{"compound": "TaIr7", "space_group": "P4/mmm", "system": "(102) surface", "method": "ML-r2SCAN meta-GGA", "work function [eV]": 5.04}
{"compound": "Cu₃Nb₂N₃S", "space_group": "Amm2", "system": "(1 0 0) slab", "method": "ML-r2SCAN meta-GGA", "work function [eV]": 5.01}